Surrogate-model predictions

{"compound": "theta-Al2O3", "system": "nearest-neighbour pair of one Li atom in an interstitial position and Ga occupying one Al site", "method": "ML-HSE06", "remark": "shallow levels aren't counted", "location of ε(+1/-1) above the valence band edge [eV]": 5.93}
{"compound": "monoclinic HfO2", "space_group": "P21/c", "system": "Mn_Hf substitution paired with a Be_i interstitial", "method": "estimated HSE06", "remark": "shallow levels aren't counted", "transition level above valence band (-1/-3) [eV]": 5.19}
{"compound": "4H-SiC", "space_group": "P63mc", "system": "Pd on the Si sublattice as a nearest neighbour of In substituting for C", "method": "ML-predicted HSE06", "remark": "shallow levels aren't counted", "location of ε(+1/0) above the valence band edge [eV]": 1.11}